1. SnS₂(0001) on a Ca₃VN₃(010) substrate: ML-r²SCAN+rVV10 (remark: this method failed a lab check) ideal work of separation 0.91 J/m²
2. Pnnm Bi2O2S(021) on Fm-3m PoO2(111): ML-r²SCAN+rVV10 (remark: this method failed a lab check) ideal work of separation 0.64 J/m²
3. Cr₂AlC(0001) on an AuSn(10-10) substrate: ML-r²SCAN+rVV10 (remark: this method failed a lab check) ideal work of separation 3.09 J/m²
4. NbO(100) on a Sr₄As₂O(001) substrate: ML-r²SCAN+rVV10 (remark: this method failed a lab check) ideal work of separation 1.29 J/m²